Calculated results with some random noise added

Task: estimate the approximate HSE06 result for the first-neighbour pair formed by one O atom in an interstitial position and P substituting for Si in α-quartz SiO2.
Answer: transition level above valence band (0/-1) 2.85 eV

Task: estimate the approximate HSE06 result for Al substituting for Zr next to Ga replacing a Zr atom in monoclinic ZrO2 (P21/c).
Answer: binding energy (positive if they attract) (between neutral defects) 1.23 eV

Task: estimate the approximate HSE06 result for the H_i-O_i pair in β-Si3N4.
Answer: energy gain upon H_i(+1) + O_i(0) → H_i–O_i(+1) 0.36 eV

Task: estimate the approximate r2SCAN result for the +3 state of the interstitial P atom in GaN (P63mc) (wurtzite).
Answer: diffusion barrier (within the (0 0 1) plane) 1 eV

Task: estimate the approximate HSE06 result for the Si_Hf-Cu_i pair in monoclinic HfO2.
Answer: charge-neutral pair binding energy 1.83 eV

Task: estimate the approximate HSE06 result for substitutional La on the Hf sublattice in zircon-type HfSiO4.
Answer: transition level below conduction band (0/-1) 6.37 eV

Q: What does approximate HSE06 give for F on O's site next to interstitial H in ZrSiO4 (I41/amd)?
A: The transition level above valence band (-1/-2) is 6.31 eV.

Task: estimate the approximate HSE06 result for substitutional platinum on the silicon sublattice paired with a selenium atom occupying a silicon site in silicon.
Answer: +1/0 ionization level above the VBM 0.86 eV

Q: What does approximate HSE06 give for the first-neighbour pair formed by one F atom in place of a host O atom and Cl occupying one O site in alpha-Al2O3?
A: The fixed-charge binding energy for Cl_O(+1) + F_O(+1) → Cl_O–F_O(+2) is -0.42 eV.

Task: estimate the approximate HSE06 result for a nearest-neighbor pair of a H atom at an interstitial site and a V_Sr vacancy in tetragonal SrTiO3 (I4/mcm) (remark: sensitive to the host's soft mode; the perfect host can distort, which the reference lacks; the host may rearrange around v_Sr(0)).
Answer: binding energy (positive if they attract) (between neutral defects) 3.11 eV

Task: estimate the approximate HSE06 result for O at an interstitial site adjacent to Mg substituting for Si in 4H-SiC (P63mc).
Answer: transition level above valence band (+1/0) 0.22 eV

Task: estimate the approximate HSE06 result for the O monovacancy and the V_O defect side by side in HfZrO4 (Pc) (an ordered alloy).
Answer: equilibrium binding energy at the conduction band's bottom 0.36 eV

Q: What does approximate HSE06 give for Be on the Ga site paired with Fe at a Ga site in beta-Ga2O3 (C2/m)?
A: The thermodynamic -1/-2 level above the valence band is 4.31 eV.

Q: What does approximate HSE06 give for titanium at a tungsten site in bulk 2H-WS2?
A: The energy of the -1/-2 transition above the valence band top is 0.62 eV.

Task: estimate the approximate HSE06 result for a vacancy on the Mg sublattice and a single Ga atom replacing Mg side by side in MgO (Fm-3m).
Answer: association energy for Ga_Mg(+1) + v_Mg(+1) → Ga_Mg–v_Mg(+2) -0.17 eV

Task: estimate the approximate r2SCAN result for Hf migration by the interstitial mechanism in GaP (F-43m) (zinc-blende, charge +4).
Answer: long-range migration barrier (in all three dimensions) 2.47 eV